# Learned estimates of DFT results (not first-principles results)

With ML-r2SCAN, we obtain for the (102) surface of EuCuSF (P4/nmm) (from the bulk band edges) an ionization potential of 2.95 eV.
With ML-r2SCAN, we obtain for Pd3Ba2Ge2 (Pmma) a plasma frequency of 2.49 eV.
Calculations on amorphous Al0.48Zr0.26Si0.26Ox with ML-r2SCAN+rVV10 (remark: a learned potential made the glass) yield a density of 3.58 g/cm³.
With ML-r2SCAN+rVV10, we obtain for bilayer As2SO6 (remark: this method failed a lab check) a work of separation of 0.315 J/m².
Calculations on SrAuBi (P63mc) with ML-r2SCAN yield a mean linear thermal expansion at 300 K of 17.5 ppm/K.
With ML-r2SCAN with HSE06's shift, we obtain for amorphous Si-Al-Ca-O-N (cation ratio Si:Al:Ca = 60:25:15, N/(N+O) = 0.15) (remark: a learned potential made the glass; this method failed a lab check) a predicted Tauc gap of 5.92 eV.
With ML-BEEF-vdW, on RPBE's structures, we obtain for the (031) surface of RbNaIn2F6 (Imm2) an adsorption energy of H by BEEF-vdW of 0.32 eV.
With ML-r2SCAN, we obtain for a neutral vacant O site (VO) in TiGeO4 (Pc) (O-rich) a formation energy of 4.50 eV.
Calculations on amorphous Zr-Hf-Al-O-N (cation ratio Zr:Hf:Al = 36:34:30, N/(N+O) = 0.28) with ML-r2SCAN+rVV10 (remark: a learned potential made the glass) yield a density of 6.58 g/cm³.
Calculations on Bi3LaO4Cl4 (C2/m) with ML-r2SCAN yield a bulk modulus of 49.6 GPa.
With ML-HSE06 + spin-orbit coupling, we obtain for In0.125Al0.875N/Al0.625Ga0.375N on GaN(10−10) (remark: this method failed a lab check) an electron barrier from the first layer into the second of 0.12 eV.
Calculations on substitutional F on the O site (FO) in BaGe2O5 (barium digermanate) (Cmce) with ML-HSE06 (remark: further charges may be stable) yield a transition level above valence band (+1/0) of 3.95 eV.